compound  functional  remark  material density [g/cc]
amorphous La80Ni20 oxide  ML-r2SCAN+rVV10  a learned potential made the glass  6.20
Ti<sub>24.5</sub>Al<sub>7.2</sub>Ca<sub>4.3</sub>O<sub>64</sub> glass  ML-r2SCAN+rVV10  a learned potential made the glass  3.69
Ti<sub>11.8</sub>Nb<sub>8.9</sub>Si<sub>6.6</sub>Al<sub>5.6</sub>O<sub>67.2</sub> glass  ML-r2SCAN+rVV10  a learned potential made the glass  3.60
indium-germanium-tellurium-selenium glass (6 at.% In, 30 at.% Ge, 47 at.% Te and 17 at.% Se)  ML-r2SCAN+rVV10  a learned potential made the glass  5.27
Hf<sub>32</sub>Y<sub>2.4</sub>O<sub>61.7</sub>N<sub>3.9</sub> glass  ML-r2SCAN+rVV10  a learned potential made the glass  9.33
Hf<sub>27.4</sub>Ba<sub>10.1</sub>O<sub>57.5</sub>N<sub>5</sub> glass  ML-r2SCAN+rVV10  a learned potential made the glass  8.06
Hf-doped PbO glass (14 cation % Hf)  ML-r2SCAN+rVV10  a learned potential made the glass  8.29
bismuth-germanium glass (72 at.% Bi and 28 at.% Ge)  ML-r2SCAN+rVV10  a learned potential made the glass  7.31
Ta<sub>14.5</sub>Hf<sub>6.6</sub>Si<sub>6.6</sub>In<sub>3.8</sub>O<sub>68.5</sub> glass  ML-r2SCAN+rVV10  a learned potential made the glass  6.76
Al<sub>27.3</sub>Sn<sub>10.6</sub>O<sub>62.1</sub> glass  ML-r2SCAN+rVV10  a learned potential made the glass  4.43
germanium-antimony-tellurium glass (45 at.% Ge, 10 at.% Sb and 45 at.% Te)  ML-r2SCAN+rVV10  a learned potential made the glass  5.58
Y<sub>17.4</sub>Al<sub>14.1</sub>Si<sub>9.9</sub>O<sub>41.6</sub>N<sub>17</sub> glass  ML-r2SCAN+rVV10  a learned potential made the glass  4.02
iron-phosphorus glass (83 at.% Fe and 17 at.% P)  ML-r2SCAN meta-GGA  a learned potential made the glass  7.21
iron-silicon-boron glass (90 at.% Fe, 4 at.% Si and 6 at.% B)  ML-r2SCAN meta-GGA  a learned potential made the glass  7.42
germanium-silicon-sulfur glass (57 at.% Ge, 7 at.% Si and 36 at.% S)  ML-r2SCAN+rVV10  a learned potential made the glass  3.88
amorphous W83B17  ML-r2SCAN meta-GGA  a learned potential made the glass  16.65